Estimated by a model fitted to DFT

{"formula": "cubic ScPt3(100)/hexagonal BaAgSb(10-10) stack", "xc": "ML-r2SCAN+rVV10", "remark": "this method failed a lab check: work of separation", "work of interfacial separation [J/m^2]": 1.8}
{"formula": "P63/mmc NiSb(10-11) on P4/nmm LaOCl(001)", "xc": "ML-r2SCAN+rVV10", "remark": "this method failed a lab check: work of separation", "work of interfacial separation [J/m^2]": 0.52}
{"formula": "α-SnWO4(010)/cubic Mg2Sn(111) stack", "xc": "ML-r2SCAN+rVV10", "work of interfacial separation [J/m^2]": 0.76}
{"formula": "tetragonal LaCuOS(101)/6H SiC(10-10) stack", "xc": "ML-r2SCAN+rVV10", "work of interfacial separation [J/m^2]": 1.75}
{"formula": "cubic SrTl(110)/orthorhombic Ag3Sn(100) stack", "xc": "ML-r2SCAN+rVV10", "work of interfacial separation [J/m^2]": 1.49}
{"formula": "orthorhombic Zr3AlN(010)/fcc Ag(111) stack", "xc": "ML-r2SCAN+rVV10", "work of interfacial separation [J/m^2]": 2.91}
{"formula": "Tl(0001) in contact with C49-structured TiSi2(010)", "xc": "ML-r2SCAN+rVV10", "remark": "this method has passed no lab check, and failed one on pairs that react", "work of separation (WoS) [J/m^2]": 1.32}
{"formula": "α-MoGe2(001)/orthorhombic AlGaN2(010) [wurtzite (10-10)] stack", "xc": "ML-r2SCAN+rVV10", "remark": "this method failed a lab check: work of separation", "work of interfacial separation [J/m^2]": 2.11}
{"formula": "fcc Al(110)/rhombohedral Ni3S2(10-11) stack", "xc": "ML-r2SCAN+rVV10", "work of interfacial separation [J/m^2]": 1.84}
{"formula": "cubic Co2MnSi(111)/rhombohedral TlSbTe2(0001) stack", "xc": "ML-r2SCAN+rVV10", "remark": "this method failed a lab check: work of separation", "work of interfacial separation [J/m^2]": 1.55}
{"formula": "TaN(10-11) (P-62m)/tetragonal Ga2AsP(100) [zincblende (110)] stack", "xc": "ML-r2SCAN+rVV10", "remark": "this method failed a lab check: work of separation", "work of interfacial separation [J/m^2]": 1.84}
{"formula": "tetragonal Pd4Se(001)/orthorhombic Sb2Se3(100) stack", "xc": "ML-r2SCAN+rVV10", "remark": "this method failed a lab check: work of separation", "work of interfacial separation [J/m^2]": 1.84}
{"formula": "I-4 Ni3P(110) on Pm-3m ZrRu(100)", "xc": "ML-r2SCAN+rVV10", "work of interfacial separation [J/m^2]": 3.89}
{"formula": "Pnma Fe3C(110) on Fddd TiSi2(001)", "xc": "ML-r2SCAN+rVV10", "work of interfacial separation [J/m^2]": 4.27}
{"formula": "hcp Os(0001)/rhombohedral TlSbTe2(10-14) stack", "xc": "ML-r2SCAN+rVV10", "remark": "this method failed a lab check: work of separation", "work of interfacial separation [J/m^2]": 2.22}
{"formula": "P63/mmc TaS2(0001) on Pbca PdS2(001)", "xc": "ML-r2SCAN+rVV10", "remark": "this method failed a lab check: work of separation", "work of interfacial separation [J/m^2]": 0.37}